Please note that all values here are machine-learned estimates of the indicated method's results, not actual calculations or measurements. Some random noise has been added.

Evaluating the segregation energy per dopant atom for substitutional Ge on the Si site at the buried interface of Rh3Se8-covered Si(001) (remark: an idealized interface) with surrogate r2SCAN gives 0.0 eV.
Result for Mn at an interstitial site held at a vacancy decorated with four S on adjacent substitutional sites in silicon, surrogate HSE06 level, incremental binding energy (separate cluster and interstitial minus the combined complex, all neutral): 0.5 eV.
Surrogate HSE06 predicts the neutral-pair binding energy for a complex of the O interstitial and a single Pd atom replacing Zr at nearest-neighbour separation in Hf0.5Zr0.5O2 in hafnia's polar orthorhombic form, with Hf and Zr in alternate (001) planes to be 1.0 eV.
This section concerns the RuAl(110)/YF3(001) (β-YF3 structure) boundary decorated with H at an areal density of 4.6 nm^-2 (remark: not checked against measurements), whose interfacial work of separation in surrogate r2SCAN is 0.52 J/m².
If you need the interfacial segregation energy (energy at the preferred interface site, taking the semiconductor interior as zero) for Fe3Si (D03) on SiGe(110) with a single Sn atom replacing Si at the interface (remark: an idealized interface), surrogate r2SCAN gives -0.94 eV.
In this work, the cumulative binding energy for a single Ga2In2V defect in Si (Fd-3m) (remark: all defects neutral) at the surrogate HSE06 level is about 6.0 eV.
For the interface segregation energy (lowest-energy interface site minus semiconductor bulk site) of an extra Pt atom between lattice sites located at the Si(001)/La (fcc) boundary (remark: an idealized interface), surrogate r2SCAN yields -2.40 eV.
The table lists the surrogate r2SCAN segregation energy (best interface site versus semiconductor bulk, negative values favour pile-up) for the Al interstitial where Lu5Si3 meets Ge(001) (remark: an idealized interface) as -2.7 eV.
Evaluating the incremental binding energy (separate cluster and interstitial minus the combined complex, all neutral) for an interstitial Ag atom held at a complex of one vacancy and one Te on adjoining lattice sites in Ge (Fd-3m) with surrogate HSE06 gives about 3.0 eV.
Surrogate r2SCAN energy of segregation (dopant at the optimal interface site minus dopant in the semiconductor) for In on the Ge sublattice in the interfacial region of Bi (arsenic type)/Ge(001) (remark: an idealized interface): -0.8 eV.
